Estimates for ideal, clean interfaces

ML-predicted r2SCAN+rVV10 run on TiN (100) on cubic SrZrO3 (100) (remark: this method failed a lab check: work of separation) finished: work of separation (WoS) = 2.24 J m⁻²
ML-predicted r2SCAN+rVV10 run on YNi2 (110) on Li (100) finished: work of separation (WoS) = 1.9 J m⁻²